formula; space group; case; theory; result
Ba1 O24 P6 Zr4; R-3, no. 148; temperature: 300 K; ML-r²SCAN; isochoric heat capacity per unit volume 1.8 MJ/(m³ K)
Br24 Ga6 Ge1 Sb7 Se8; P-1, no. 2; -; ML-r²SCAN with spin–orbit coupling; valence-band spin splitting 0.0 meV
In2 La4 Mg3 O18 V3; Pba2, no. 32; -; ML-r²SCAN+U; mean phonon frequency 343 1/cm
Y6BiS5; C2/m; -; ML-r²SCAN; absorptive part of the interband relative permittivity at 2 eV 3.8
O4 P2 Pb1; P2₁/c, no. 14; -; ML-r²SCAN; Fröhlich polaron coupling constant for holes 5
As1 Ge1 In1 Si1; I2₁2₁2₁, no. 24; temperature: 300 K; ML-r²SCAN; median speed of heat-carrying phonons 2.5 km/s
CoGa2Al; Pnma; -; ML-r²SCAN; average imaginary part of the interband relative permittivity (800–2500 nm) 25
Zr2Co3Pt; P63/mmc; -; ML-r²SCAN; lowest plasmon excitation energy 15 eV
Ag1 Ga1 S1 Se1; I2₁2₁2₁, no. 24; temperature: 300 K; ML-r²SCAN; heat-capacity-weighted anharmonic linewidth (% of frequency) 5.4
MgMn(AsO4)2; C2/m; -; ML-r²SCAN+U shifted to the HSE06 gap; direct absorption edge (α = 10 μm⁻¹) 3.8 eV
Mo5 O17 Tl4; P-1, no. 2; (01-3) surface, from the bulk band edges; ML-HSE06; electron affinity 3.7 eV
Al3 Ta21 V6 Zn2; Amm2, no. 38; -; ML-r²SCAN; minimum unscreened plasma frequency 1.9 eV
Al4HfO5; P2/c; -; ML-r²SCAN; theoretical density 5.0 g cm⁻³
Ca4 Fe3 I1 O8; P4/mmm, no. 123; -; ML-r²SCAN; mean-field estimate of the ordering temperature 1262 K
Br2 I1 O1 Ta1; C2/m, no. 12; -; ML-HSE06; predicted lowest direct energy gap with spin–orbit effects 2.2 eV
Gd1 Pd1 Se2; P-42₁m, no. 113; -; ML-r²SCAN+rVV10; total magnetic moment per atom 0.00 μ_B/atom